Surrogate-model predictions for materials that may not exist (not simulated directly):

When K5Tb4Ge4O16F [I-4] is calculated with ML-r2SCAN meta-GGA, the electron mass (along c) is 0.48 m_e.

When NiHfTeO₆ [No. 163] is calculated with ML-r2SCAN+U, the electron mass (along c) is 0.68 m_e.

We ran ML-r2SCAN meta-GGA on Ba3HfSe5 [C2/c] and found that its electron mass (along c) is 0.40 m_e.

When RaPb₂P₂ [No. 166] is calculated with ML-r2SCAN+rVV10, the electron mass (along c) is 0.35 m_e.